Approximate values: calculated results with some random noise added.

For the (1−/3−) level's depth below the conduction band minimum for a H–vacancy defect pair (H_i–V_O) in wurtzite BeO, the approximate DFT-HSE06 value is 1.6 eV.
We consider F on O's site next to Hf on Al's site in α-Al2O3 (R-3c) (remark: some electrons of F_O–Hf_Al(-3) may be the host's own; some electrons of F_O–Hf_Al(-4) may be the host's own), for which the approximate DFT-HSE06 (3−/4−) level's depth below the conduction band minimum is 0.41 eV.
System: interstitial H in α-quartz SiO2 (P3221); functional: approximate DFT-HSE06; (1+/1−) level's depth below the conduction band minimum: about 1.81 eV.
Within the approximate DFT-HSE06 approximation, the (1−/2−) level's depth below the conduction band minimum for a vacancy–B defect pair (V_Si–B_Si) in 3C-SiC (F-43m) (remark: B_Si–v_Si can rearrange into a lower defect) takes the value about 0.65 eV.
